GaSb/CdS<sub>0.6875</sub>Te<sub>0.3125</sub>, (110) orientation, at the in-plane lattice constant of InP; ML-HSE06 + SOC (remark: this method failed a lab check); hole barrier from the first layer into the second: 1.39 eV